* melt-quenched amorphous niobium-germanium-tellurium-selenium (26 at.% Nb, 33 at.% Ge, 32 at.% Te and 9 at.% Se): ML-r2SCAN+rVV10 (remark: a learned potential made the glass) tensile modulus 46.3 GPa
* melt-quenched amorphous Si25.7Al6.1Ti6.1O41N21.1: ML-r2SCAN+rVV10 (remark: a learned potential made the glass) tensile modulus 133 GPa